Properties predicted by machine learning

Formula & Functional & Volumetric mass density [g cm⁻³] \\
\hline
non-crystalline Si0.61La0.39O1.8 & an ML model of a learned potential & 4.00 \\
non-crystalline Ge0.39Te0.34Al0.19Sb0.08 & an ML model of a learned potential & 4.95 \\
amorphous Mg53Si47 oxynitride with 37% N & an ML model of a learned potential & 2.82 \\
amorphous Al60Si32La8 oxynitride with 40% N & an ML model of a learned potential & 3.33 \\
amorphous As94Sc6 oxynitride with 12% N & an ML model of a learned potential & 3.77 \\
non-crystalline Ge0.47Se0.33S0.2 & an ML model of a learned potential & 4.20 \\
amorphous Te80La12Y8 oxide & an ML model of a learned potential & 4.87 \\
non-crystalline S0.53Se0.29Sb0.18 & an ML model of a learned potential & 3.62 \\
non-crystalline silicon lanthanum tantalum oxynitride (Si0.54La0.34Ta0.12O1.046N0.563) & an ML model of a learned potential & 4.94 \\
non-crystalline Mg0.6Al0.28Ga0.12O1.2 & an ML model of a learned potential & 3.10 \\
non-crystalline Sb0.61As0.2Si0.19 & an ML model of a learned potential & 5.26 \\
non-crystalline Se0.71Ga0.22Si0.07 & an ML model of a learned potential & 4.15 \\
non-crystalline As0.58Se0.26Te0.16 & an ML model of a learned potential & 4.65 \\
non-crystalline Al0.57Si0.36Ta0.07O1.75 & an ML model of a learned potential & 3.00 \\
non-crystalline As0.36Te0.36Se0.17Si0.11 & an ML model of a learned potential & 4.59 \\
non-crystalline Te0.54Si0.4Ge0.06 & an ML model of a learned potential & 4.20 \\
non-crystalline Sb0.42Ge0.21Se0.19S0.18 & an ML model of a learned potential & 4.96 \\
non-crystalline Si0.56Sc0.23Y0.21O1.78 & an ML model of a learned potential & 3.22 \\
non-crystalline silicon aluminum oxynitride (Si0.92Al0.08O1.084N0.584) & an ML model of a learned potential & 2.61 \\
non-crystalline Sc0.35Y0.27Ti0.26Ge0.12O1.69 & an ML model of a learned potential & 4.38 \\
amorphous Sb54Al36La10 oxynitride with 39% N & an ML model of a learned potential & 4.84 \\
non-crystalline Si0.74Y0.22Sr0.04O1.85 & an ML model of a learned potential & 2.93 \\
amorphous Ge18As28Ga10S44 & an ML model of a learned potential & 3.62 \\
non-crystalline As$_{57}$Te$_{31}$Ge$_{8}$Si$_{4}$ & an ML model of a learned potential & 4.94 \\
non-crystalline Al0.54Sr0.24Ge0.22O1.49 & an ML model of a learned potential & 3.47 \\
non-crystalline strontium silicon scandium oxynitride (Sr0.66Si0.32Sc0.02O0.78N0.367) & an ML model of a learned potential & 4.04 \\
non-crystalline Al0.38Mg0.36Si0.26O1.45 & an ML model of a learned potential & 2.71 \\
non-crystalline Se0.44Ge0.21Si0.2S0.15 & an ML model of a learned potential & 3.40 \\
non-crystalline S0.37As0.27Se0.26P0.1 & an ML model of a learned potential & 3.33 \\
non-crystalline Al0.57Sr0.28Si0.15O1.44 & an ML model of a learned potential & 3.27 \\
non-crystalline Ge0.44Se0.21Te0.21Si0.14 & an ML model of a learned potential & 4.57 \\
non-crystalline lanthanum silicon oxynitride (La0.72Si0.28O0.943N0.465) & an ML model of a learned potential & 5.51 \\